# Approximate values from a learned model for known or invented materials

formula & symmetry & case & theory & remark & result \\
\hline
Sb₂SeS₂ & C2/m, No. 12 & - & ML-r2SCAN+rVV10 & - & bulk modulus B0 24.0 GPa \\
amorphous Si45Ta38La17 oxide & - & - & an ML model of a learned potential & - & density ρ 4.95 g/cm³ \\
PdGe deposited on α-Ga₂O₃ (0001) & - & - & ML-r2SCAN & - & interfacial energy per unit area (γ_int) 1.48 J/m^2 \\
Pm-3m ScF3(110) on Aem2 Bi2TeO5(100) & - & - & ML-r2SCAN+rVV10 with HSE06 band edges & - & valence-band edge of ScF₃ above that of Bi₂TeO₅ -3.63 eV \\
Ti₂Ga deposited on AlN (101̄0) & - & - & ML-r2SCAN & - & interfacial energy per unit area (γ_int) 1.78 J/m^2 \\
amorphous Si94Zr6 oxynitride with 23% N & - & - & ML-r2SCAN+rVV10 & a learned potential made the glass & Young's modulus (Y) 102 GPa \\
CoSi₂ (111) contact to single-layer SnO & - & - & ML-r2SCAN+rVV10 with HSE06 band edges & this method failed a lab check & n-type Schottky barrier height 1.58 eV \\
intermetallic PrMgAlMn₆(013) surface & Pmma, No. 51 & - & ML-r2SCAN & - & γ_surf 1.40 J/m^2 \\
In0.5Ga0.5P/GaAs0.8125Sb0.1875 on In0.75Ga0.25As0.9375Sb0.0625(001) & - & - & ML-HSE06 with spin–orbit coupling & this method failed a lab check & valence-band edge of In₀.₅Ga₀.₅P above that of GaAs₀.₈₁₂₅Sb₀.₁₈₇₅ -0.48 eV \\
Fm-3m NiSi2(111) on I-42d AgAlSe2(101) & - & - & ML-r2SCAN+rVV10 & this method failed a lab check & ideal work of separation (W_sep) 0.94 J/m^2 \\
Sr₂AlGeN & P2₁/m, No. 11 & - & ML-r2SCAN & - & estimated Eg 0.36 eV \\
gadolinium sulfide Gd₂S₃ & Pnma, No. 62 & (100) surface & ML-r2SCAN+rVV10 & - & γ_surf 0.76 J/m^2 \\
samarium oxide Sm₂O₃ & Cmc2₁, No. 36 & - & ML-r2SCAN & - & bulk modulus B0 127 GPa \\
NbAs3O10 & P-4m2 & - & ML-r2SCAN+rVV10 & - & E_f -1.65 eV/atom \\
TmPt2Te5 & P-6m2 & - & ML-r2SCAN+rVV10 & - & E_f -0.64 eV/atom \\
Ca2TiSnSi2O10 & P-1 & La on Ca's site & ML-HSE06 & further charges may be stable & charge-state transition level (+/0) referenced to the VBM 3.92 eV \\
BaLaBr5 & C2/c & - & ML-r2SCAN+rVV10 & - & conduction-band effective mass 18.7 m₀ \\
RuAl deposited on InGaP₂ (001) & - & - & ML-r2SCAN & - & interfacial energy per unit area (γ_int) 0.65 J/m^2 \\
NiSeO₃(110) surface & Pnma, No. 62 & from the bulk band edges & ML-r2SCAN+U & - & ionisation energy 7.01 eV \\
Ba3CrN4 & Pnma & neutral N vacancy, N-rich & ML-r2SCAN & - & ΔEf 2.51 eV \\
film of a-Si₀.₆Al₀.₄O₀.₇₂N₀.₇₂ on single-layer WS₂ & - & - & ML-r2SCAN with hybrid band edges & a learned potential made the glass; this method failed a lab check & conduction band discontinuity (barrier for electrons) 1.81 eV \\
intermetallic CuFe₂Al₅ & I4/mmm, No. 139 & neutral missing Cu atom, Cu-rich limit & ML-r2SCAN & - & ΔEf 0.75 eV \\
Cs₂TeBr₆ (111) on a BaSnO₃ (110) substrate & - & - & ML-r2SCAN+rVV10 with HSE06 band edges & - & valence-band edge of Cs₂TeBr₆ above that of BaSnO₃ 0.63 eV \\
InAs0.4375P0.5625/Al0.25Ga0.75As0.625Sb0.375 on GaAs(001) & - & - & ML-HSE06 with spin–orbit coupling & this method failed a lab check & valence-band edge of InAs₀.₄₃₇₅P₀.₅₆₂₅ above that of Al₀.₂₅Ga₀.₇₅As₀.₆₂₅Sb₀.₃₇₅ -0.41 eV \\